Machine-learning estimates, not calculations

C2/m SrBi2O4(100) on P-3m1 Ba3MgNb2O9(01-11); estimated r²SCAN+rVV10; work of separation: 0.72 J/m²
AgScO₂(011̄2)/BaTiF₆(101̄0) interface; estimated r²SCAN+rVV10; work of separation: 0.67 J/m²
YbIn(110)/ZrSi(111) interface; estimated r²SCAN+rVV10; work of separation: 1.96 J/m²
Ca₂SnO₄(101)/K₂Se(110) interface; estimated r²SCAN+rVV10; work of separation: 0.68 J/m²
P63/mcm Sc5Ge3(0001) on P4/nmm LaOF(101); estimated r²SCAN+rVV10 (remark: this method failed a lab check: work of separation); work of separation: 1.28 J/m²
ScTe(101̄1)/MoB₂(101̄4) interface; estimated r²SCAN+rVV10; work of separation: 2.29 J/m²
ScF₃(110)/Ba₃MgNb₂O₉(112̄0) interface; estimated r²SCAN+rVV10; work of separation: 1.85 J/m²
Al(111)/NdGa₂(0001) interface; estimated r²SCAN+rVV10; work of separation: 2.32 J/m²
R-3c Ti2O3(11-20) on Pnma PbCl2(100); estimated r²SCAN+rVV10 (remark: this method failed a lab check: work of separation); work of separation: 0.65 J/m²
LaZn(100)/SrSn(001) interface; estimated r²SCAN+rVV10; work of separation: 1.43 J/m²
Co₂FeSi(100)/CuS(0001) interface; estimated r²SCAN+rVV10; work of separation: 2.7 J/m²
ZrW₂(110)/Pt(110) interface; estimated r²SCAN+rVV10; work of separation: 6.89 J/m²
bcc W(111)/LaPt₂(100) interface; estimated r²SCAN+rVV10; work of separation: 3.51 J/m²
NiSb(0001)/InSe(0001) [P6̄m2] interface; estimated r²SCAN+rVV10 (remark: this method failed a lab check: work of separation); work of separation: 1.55 J/m²
RbHoS₂(0001)/tetragonal BaTiO₃(100) interface; estimated r²SCAN+rVV10; work of separation: 0.47 J/m²
Fd-3m NdMg2(100) on I4/mmm TiAl3(001); estimated r²SCAN+rVV10; work of separation: 2.44 J/m²
MoSi₂(101)/CrSb(101̄0) interface; estimated r²SCAN+rVV10; work of separation: 2.01 J/m²
LiPb(101̄1)/YCu₅(101̄0) interface; estimated r²SCAN+rVV10; work of separation: 1.82 J/m²
P6/mmm YGa2(10-11) on R-3m PtTe(0001); estimated r²SCAN+rVV10; work of separation: 1.11 J/m²
WB(001)/Th(100) interface; estimated r²SCAN+rVV10; work of separation: 3.59 J/m²
CoGa(110)/Sc₂O₃(110) interface; estimated r²SCAN+rVV10 (remark: this method failed a lab check: work of separation); work of separation: 0.98 J/m²
Ti(0001) bonded to Y₂Si₂O₇(110); estimated r²SCAN+rVV10 (remark: this method failed a lab check: a work of adhesion's change between two substrates); work of separation: 1.86 J/m²
Mo₂B(001)/CuAu₃(100) interface; estimated r²SCAN+rVV10; work of separation: 4.42 J/m²
P4/mmm CoPt(001) on Pnma PdGe(111); estimated r²SCAN+rVV10; work of separation: 3.86 J/m²
Pm-3n Cr3Si(110) on Pm-3m KHgF3(110); estimated r²SCAN+rVV10 (remark: this method failed a lab check: work of separation); work of separation: 3.65 J/m²
Ta₂Se(001)/CdBr₂(0001) [4H polytype] interface; estimated r²SCAN+rVV10 (remark: this method failed a lab check: work of separation); work of separation: 0.32 J/m²
SrSn(010)/Y₂C₃(110) interface; estimated r²SCAN+rVV10; work of separation: 1.16 J/m²
Fm-3m Na2Se(111) on R-3c Cr2O3(01-12); estimated r²SCAN+rVV10; work of separation: 0.68 J/m²
Sr(001) on Ca-ended CaZrO3(010) (orthorhombic perovskite structure); estimated r²SCAN+rVV10 (remark: this method failed a lab check: a work of adhesion's change between two substrates); work of separation: 0.87 J/m²
Ta₂N(0001)/Cs(110) interface; estimated r²SCAN+rVV10; work of separation: 1.54 J/m²
SnO₂(110)/AgAlTe₂(101) interface; estimated r²SCAN+rVV10; work of separation: 1.29 J/m²
Pm-3m FeNi3(100) on R-3m CsICl2(10-11); estimated r²SCAN+rVV10 (remark: this method failed a lab check: work of separation); work of separation: 1.91 J/m²